Machine-learning estimates, not calculations

ML-HSE06 predicts that substitutional boron on the aluminum sublattice next to carbon substituting for aluminum in alpha-Al2O3 (R-3c) has a charge-neutral pair binding energy of 1.01 eV.